HfGeO4 (I41/a), (110) surface, from the bulk band edges by ML-r2SCAN meta-GGA -> ionization potential 7.9 eV
beta-sodium aluminum dioxide(110) slab, from the bulk band edges by ML-r2SCAN meta-GGA -> ionization potential 5.9 eV
SbF3 (Swarts reagent) (P212121, No. 19), (001) surface, from the bulk band edges by ML-HSE06 hybrid DFT -> ionization potential 8.3 eV
ZnTiO3 (R-3), (10-14) surface, from the bulk band edges by ML-r2SCAN meta-GGA -> ionization potential 7.5 eV
SrMnPtO6(0001) slab (P312, No. 149), from the bulk band edges by ML-HSE06 hybrid DFT -> ionization potential 4.4 eV
Ba3As6O6N8(10-10) slab (P-3, No. 147), from the bulk band edges by ML-HSE06 hybrid DFT -> ionization potential 5.8 eV
Cu2AlO4 (P2/m), (11-2) surface, from the bulk band edges by ML-HSE06 hybrid DFT -> ionization potential 7.1 eV
RbNbO3 (rubidium niobate) (P4mm, No. 99), (001) surface, from the bulk band edges by ML-r2SCAN meta-GGA -> ionization potential 3.9 eV
C8H12N8O5(010) slab (P-1, No. 2), from the bulk band edges by ML-r2SCAN meta-GGA -> ionization potential 6.1 eV
SrMg2O3(110) slab (Cmmm, No. 65), from the bulk band edges by ML-r2SCAN meta-GGA -> ionization potential 3.8 eV
AgScP2O7(11-3) slab (P21/c, No. 14), from the bulk band edges by ML-HSE06 hybrid DFT -> ionization potential 8.0 eV
AgCuVO4(110) slab (Pbca, No. 61), from the bulk band edges by ML-r2SCAN meta-GGA -> ionization potential 6.4 eV
MoO2 (molybdenum(IV) oxide) (Pnma, No. 62), (101) surface, from the bulk band edges by ML-r2SCAN meta-GGA -> ionization potential 5.6 eV
Y2Be2SiO7 (P-421m), (201) surface, from the bulk band edges by ML-HSE06 hybrid DFT -> ionization potential 7.7 eV
ErSeF(001) slab (P4/nmm, No. 129), from the bulk band edges by ML-HSE06 hybrid DFT (remark: 4f levels left out) -> ionization potential 6.8 eV
Tb3WO6(LaO3) (P63), (11-20) surface, from the bulk band edges by ML-HSE06 hybrid DFT (remark: 4f levels left out) -> ionization potential 5.9 eV
ScAu(AsO4)2(100) slab (I-4m2, No. 119), from the bulk band edges by ML-r2SCAN meta-GGA -> ionization potential 8.0 eV
RbFeTe2(114) slab (I-4m2, No. 119), from the bulk band edges by ML-HSE06 hybrid DFT -> ionization potential 4.7 eV
Sc2In5P5(101) slab (Pnma, No. 62), from the bulk band edges by ML-r²SCAN+rVV10 -> ionization potential 4.3 eV
mullite-type Bi2Ga4O9(041) slab, from the bulk band edges by ML-r2SCAN meta-GGA -> ionization potential 6.5 eV
Mg2CdZnSe4(100) slab (I-42m, No. 121), from the bulk band edges by ML-HSE06 hybrid DFT -> ionization potential 6.9 eV
RbK2CuF5(221) slab (P4/mbm, No. 127), from the bulk band edges by ML-r2SCAN meta-GGA -> ionization potential 4.9 eV
RuP2O7(001) slab (P-1, No. 2), from the bulk band edges by ML-HSE06 hybrid DFT -> ionization potential 8.8 eV
Sr2CdSb2(150) slab (Cmc21, No. 36), from the bulk band edges by ML-HSE06 hybrid DFT -> ionization potential 3.5 eV